Estimates for ideal, clean interfaces

cubic Ir₃Ge₇(110)/tetragonal MoO₂(100) stack | ML-r2SCAN+rVV10 | work of separation per unit area 1.02 J/m²
hexagonal MoC(101̄0)/cubic HfRu(110) stack | ML-r2SCAN+rVV10 | work of separation per unit area 5.14 J/m²
tetragonal CuBSe₂(101)/orthorhombic Sr₂Sn(100) stack | ML-r2SCAN+rVV10 | work of separation per unit area 1.52 J/m²
hexagonal VP(101̄0)/CsCl-type YbPd(110) stack | ML-r2SCAN+rVV10 | work of separation per unit area 2.15 J/m²
tetragonal YSi₂(103)/monoclinic Ta₂O₅(110) stack | ML-r2SCAN+rVV10 (remark: this method failed a lab check: work of separation) | work of separation per unit area 1.1 J/m²
α-V₃S(100)/monoclinic TiS₃(101̄) stack | ML-r2SCAN+rVV10 (remark: this method failed a lab check: work of separation) | work of separation per unit area 2.8 J/m²
monoclinic Nb₂Se(001)/tetragonal Ta₄N₅(100) stack | ML-r2SCAN+rVV10 | work of separation per unit area 1.7 J/m²
orthorhombic SrSi₆N₈(010)/trigonal CaMg₂Bi₂(0001) stack | ML-r2SCAN+rVV10 | work of separation per unit area 1.2 J/m²
tetragonal ScVO₄(101)/fluorite CaF₂(111) stack | ML-r2SCAN+rVV10 | work of separation per unit area 0.86 J/m²
α-CdP₂(010)/hexagonal AlN(112̄0) stack | ML-r2SCAN+rVV10 | work of separation per unit area 0.73 J/m²
R-3m RbTmO2(10-14) on R-3m MgAl2Se4(0001) | ML-r2SCAN+rVV10 | work of separation per unit area 0.31 J/m²
orthorhombic NiGe(101)/orthorhombic AgCuS(100) stack | ML-r2SCAN+rVV10 (remark: this method failed a lab check: work of separation) | work of separation per unit area 1.68 J/m²
cubic LuRh₂(100)/C15 YRh₂(110) stack | ML-r2SCAN+rVV10 | work of separation per unit area 3.55 J/m²
rhombohedral NiS(112̄0)/orthorhombic Cu₃Sn(001) stack | ML-r2SCAN+rVV10 | work of separation per unit area 1.38 J/m²
hexagonal CuS(0001)/tetragonal CuGaSe₂(101) stack | ML-r2SCAN+rVV10 (remark: this method failed a lab check: work of separation) | work of separation per unit area 0.6 J/m²
tetragonal MoO₂(100)/tetragonal CuAl₂(211) stack | ML-r2SCAN+rVV10 | work of separation per unit area 1.65 J/m²
tetragonal SrO₂(001)/rock-salt TmN(100) stack | ML-r2SCAN+rVV10 | work of separation per unit area 1.66 J/m²
Fm-3m Co2MnSi(110) on P4/mmm CoPt(001) | ML-r2SCAN+rVV10 | work of separation per unit area 4.45 J/m²
Pm-3m ErMg(100) on I4/mcm Ta2B(001) | ML-r2SCAN+rVV10 | work of separation per unit area 3.46 J/m²
tetragonal MoSi₂(101)/orthorhombic InVO₄(010) stack | ML-r2SCAN+rVV10 (remark: this method failed a lab check: work of separation) | work of separation per unit area 1.72 J/m²
tetragonal Hf₂Si(211)/hexagonal YB₂(101̄1) stack | ML-r2SCAN+rVV10 | work of separation per unit area 2.73 J/m²
tetragonal Hf₅Te₄(110)/antifluorite Rh₂P(110) stack | ML-r2SCAN+rVV10 | work of separation per unit area 2.04 J/m²
cubic GaAs(110)/cubic ZnS(110) stack | ML-r2SCAN+rVV10 | work of separation per unit area 1.4 J/m²
cubic ScPdSb(110)/cubic Mg₂Ge(110) stack | ML-r2SCAN+rVV10 | work of separation per unit area 1.99 J/m²